Formula	Symmetry	System	Theory	Result
trigonal Sc12Ho8Se5S15 (11-23)	#156	-	ML-RPBE	E_ad of N using RPBE -1.03 eV
cubic RhNi (110)	#221	-	ML-RPBE	E_ad of O using RPBE 0.42 eV
Ho2AlSi2	Immm	(001) surface	ML-BEEF-vdW, on RPBE's structures	BEEF-vdW-computed energy of adsorption for CH3 0.29 eV
Pd2InSn	Fm-3m	(110) surface	an ML model of the study of adsorption in HSE06 (starting from r²SCAN+rVV10's structures)	HSE06 adsorption energy of S -0.53 eV
hexagonal LiPb2C2O6F (0001)	#194	-	ML-RPBE	E_ad of H using RPBE 1.24 eV
tetragonal Co2TmP2 (103)	#139	-	ML-BEEF-vdW, on RPBE's structures	E_ads(O) from BEEF-vdW -1.11 eV
monoclinic ScHf6Ge5Se2N (110)	#5	-	an ML model of the study of adsorption in HSE06+D4 (starting from r²SCAN's structures)	HSE06-D4 adsorption energy of OH -1.74 eV
rhombohedral Pd3Si2 (01-15)	#166	-	an ML model of the study of adsorption in HSE06+D4 (starting from r²SCAN's structures)	hydrogen adsorption energy E_ads at the HSE06-D4 level -0.41 eV
ScZnV2	P4/nmm	(110) surface	ML-DFT-r2SCAN	E_ads(S) from r2SCAN -3.66 eV
cubic ZnMo3 (110)	#223	-	ML-DFT-r2SCAN	E_ads(F) from r2SCAN -1.72 eV
tetragonal Ca4CuSi2Ag (421)	#123	-	ML-DFT-r2SCAN	*CO adsorption energy ΔE from r2SCAN -1.37 eV
trigonal CuLaSe3 (10-10)	#157	-	ML-DFT-r2SCAN	*H2O adsorption energy ΔE from r2SCAN -0.69 eV
tetragonal TaMgN2 (100)	#141	-	an ML model of the study of adsorption in HSE06+D4 (starting from r²SCAN's structures)	nitrogen adsorption energy E_ads at the HSE06-D4 level 0.45 eV
monoclinic CuMnTiErGe2 (121)	#13	-	an ML model of the study of adsorption in HSE06 (starting from r²SCAN's structures)	HSE06 adsorption energy of Cl -2.29 eV
hexagonal Cu21V4Hf2Ba9B10 (10-10)	#189	-	ML-RPBE	E_ad of H using RPBE -0.64 eV
monoclinic Al2GaRu2Er3 (100)	#12	-	ML-RPBE	E_ad of N using RPBE -1.14 eV